# A fitted model's guesses for possibly hypothetical materials (not first-principles results)

With ML-r2SCAN+D3, we obtain for melt-quenched amorphous As31Sb13Te56 (at.%) (remark: a learned potential made the glass) a formation energy of 0.09 eV/atom. With ML-DFT (r2SCAN), we obtain for melt-quenched amorphous Si0.73Ta0.27O1.11N0.68 (remark: a learned potential made the glass) a formation energy of -2.10 eV/atom.